A fitted model's guesses for materials that may not exist:

ML-HSE gives La2PbS4 (Pnma) a reflectance below the gap of 0.20. ML-r²SCAN gives Ta2Co2GaSb (Cc) a reflectance below the gap of 0.40.